formula  theory  remark  work of separation [J m-2]
film of Pt(111) (Fm-3m) on ZnV2O6(10-1) (C2/m)  ML-r2SCAN+rVV10  this method failed a lab check  0.97
film of Bi12GeO20(110) (I23) on CaSnO3(100) (Pnma)  ML-r2SCAN+rVV10  this method failed a lab check  1.12
film of Cu3Al(001) (Pmmn) on TeO3(11-20) (R-3c)  ML-r2SCAN+rVV10  this method failed a lab check  4.20
film of InF3(01-12) (R-3c) on LaAsTe(001) (Pnma)  ML-r2SCAN+rVV10  this method failed a lab check  1.31
film of GdNbO4(010) (C2/c) on NdGa2(0001) (P6/mmm), fit 2  ML-r2SCAN+rVV10  this method failed a lab check  1.79
film of Pt2Si(101) (I4/mmm) on LaSF(001) (P4/nmm)  ML-r2SCAN+rVV10  this method failed a lab check  1.00
film of Lu2O3(110) (Ia-3) on Ca3PN(100) (Pm-3m)  ML-r2SCAN+rVV10  this method failed a lab check  1.58
P63/mmc Os(10-10) on Fm-3m TiN(100)  ML-r2SCAN+rVV10  this method failed a lab check  3.10
film of TiN(100) (Fm-3m) on TiSi2(010) (Fddd)  ML-r2SCAN+rVV10  this method failed a lab check  1.57
film of ZrO2(001) (P42/nmc) on HfRu(100) (Pm-3m)  ML-r2SCAN+rVV10  this method failed a lab check  2.87
film of P2O5(100) (Pnma) on InS(010) (Pnnm)  ML-r2SCAN+rVV10  this method failed a lab check  0.20
film of ScAl3C3(0001) (P63/mmc) on CuInS2(110) (I-42d)  ML-r2SCAN+rVV10  this method failed a lab check  1.84
film of Rb2Te(111) (Fm-3m) on NaN3(01-12) (R-3m)  ML-r2SCAN+rVV10  this method failed a lab check  0.22
film of FePt(001) (P4/mmm) on SiO2(10-10) (P3221)  ML-r2SCAN+rVV10  this method failed a lab check  2.98
Pm-3m KMgH3(110) on C2/c Y2MoO6(110)  ML-r2SCAN+rVV10  this method failed a lab check  1.21
film of Co2Al9(001) (P21/c) on PbTiO3(110) (Pm-3m)  ML-r2SCAN+rVV10  this method failed a lab check  2.20
film of NaBr(100) (Fm-3m) on Pd3B(001) (Pnma)  ML-r2SCAN+rVV10  this method failed a lab check  0.71
film of KBr(100) (Fm-3m) on Mg3Sb2(0001) (P-3m1)  ML-r2SCAN+rVV10  this method failed a lab check  0.45
film of ThNi2(10-10) (P6/mmm) on MgMoO4(110) (C2/m)  ML-r2SCAN+rVV10  this method failed a lab check  1.83
Fm-3m PbS(110) on P63/mmc InSe(0001)  ML-r2SCAN+rVV10  this method failed a lab check  0.28
film of Re(0001) (P63/mmc) on Sr2TiO4(001) (I4/mmm), fit 2  ML-r2SCAN+rVV10  this method failed a lab check  1.18
film of ThTe(111) (Pm-3m) on InF3(10-14) (R-3c)  ML-r2SCAN+rVV10  this method failed a lab check  3.51
film of SrMoO4(101) (I41/a) on MgS(100) (Fm-3m)  ML-r2SCAN+rVV10  this method failed a lab check  0.53
film of CuTe(001) (Pmmn) on Nb(110) (Im-3m)  ML-r2SCAN+rVV10  this method failed a lab check  1.92
film of CaTiO3(001) (Pnma) on YCuO2(11-22) (P63/mmc), fit 3  ML-r2SCAN+rVV10  this method failed a lab check  1.59
film of LiCl(100) (Fm-3m) on InAs(110) (F-43m)  ML-r2SCAN+rVV10  this method failed a lab check  0.20
film of Rh(111) (Fm-3m) on HgF2(100) (Fm-3m)  ML-r2SCAN+rVV10  this method failed a lab check  2.03
film of LiTa3O8(010) (C2/c) on KNdTe2(10-14) (R-3m)  ML-r2SCAN+rVV10  this method failed a lab check  0.74
film of AgCl(100) (Fm-3m) on Cu3Al(100) (Pmmn)  ML-r2SCAN+rVV10  this method failed a lab check  1.20
Cmmm Nb5B6(010) on Ibam SiSe2(010)  ML-r2SCAN+rVV10  this method failed a lab check  2.35
Pnma Pt2Ge3(100) on P4/mmm NbIr(100), fit 4  ML-r2SCAN+rVV10  this method failed a lab check  4.19
film of PbF2(110) (Fm-3m) on SrTiO3(110) (Pm-3m)  ML-r2SCAN+rVV10  this method failed a lab check  1.24